Please note that all values here are machine-learned estimates of the indicated method's results, not actual calculations or measurements. Some random noise has been added.

Turning to the first-neighbour pair formed by the Te-on-As substitution and Cu at an interstitial site in AlAs (F-43m), the ML-HSE06 pair stabilization energy (energy saved by combining two neutral defects into a neutral complex) amounts to 0.1 eV.
The defect-defect binding energy for rutile GeO2 containing the F interstitial and interstitial F as nearest neighbours (remark: all defects neutral), according to ML-HSE06, is 1.75 eV.
Applied to a vacant site bordered by one S and two B in substitutional positions in Si (Fd-3m), ML-HSE06 gives the total association energy (energy released when the vacancy and all dopants come together, all species neutral) as about 4.38 eV.
The ML-HSE06 interstitial trapping energy (energy before capture minus energy after, neutral charge states throughout) for a single Hf interstitial trapped by the dopant-decorated vacancy NV in Ge (Fd-3m) is 4.8 eV.
For the best-site segregation energy (interface minus semiconductor interior) for a single B interstitial at the Pt2Ge/Si(001) interface (remark: an idealized interface), the ML-r2SCAN value is about -3.8 eV.
The ML-r2SCAN data give the interfacial segregation energy for the Se_Si substitutional defect located at the Si(110)/SrSi boundary (remark: an idealized interface) as -2.72 eV.
If you need the relaxed separation work (lower of the values for leaving the impurity on the film or on the substrate) for Pb(111) on ruthenium diboride-type RuB2(110) with an amount of Cl equivalent to 1/3 ML where the two meet (remark: this method has passed no lab check, and failed one on pairs that react), ML-r2SCAN+rVV10 gives 0.9 J/m².
The predicted defect-pair binding energy (all species neutral, positive for attraction) for a single Au interstitial and substitutional Cl on the C site side by side in 4H-SiC, using ML-HSE06, is 2.1 eV.
For the complex formed when an extra Mn atom between lattice sites joins a vacant site bordered by one Bi in substitutional positions in silicon (remark: all defects neutral), the ML-HSE06 binding energy of the added interstitial is 2.8 eV.
The relaxed separation work (lower of the values for leaving the impurity on the film or on the substrate) for Tl(0001) bonded to Ti-ended 211 MAX-type Ti2AlN(0001) with N at an areal density of 6.0 nm^-2 in between (remark: this method has passed no lab check, and failed one on pairs that react), according to ML-r2SCAN+rVV10, is 1.29 J/m2.
The ML-HSE06 prediction for the neutral-state binding energy of In on the Zr sublattice with a single Zn atom replacing Zr as its nearest neighbour in zircon, ZrSiO4 is -0.65 eV.
Evaluating the interfacial work of separation for an interface holding an amount of Si equivalent to 1/2 ML between Ag(001) and Ru-ended caesium chloride-type RuSi(111) (remark: not checked against measurements) with ML-r2SCAN gives 1.8 J/m².
ML-r2SCAN puts the segregation energy for one C atom in place of a host Si atom at the interface that Si(110) forms with Zr3Cu4Si2 (remark: an idealized interface) at -1.1 eV.
Q: What is the ML-r2SCAN relaxed adhesion energy (work per area to split the interface, minimized over which surface keeps the impurity) for the Pt(001)/matlockite-type BiOCl(001) junction incorporating 1.3e15 atoms/cm² of Mg (remark: not checked against measurements)? A: 0.29 J/m2.
Applied to the Br-on-O substitution paired with a single H interstitial at nearest-neighbour distance in rhombohedral LaAlO3, ML-HSE06 gives the binding energy (energy released when two neutral defects form a neutral pair) as 0.33 eV.
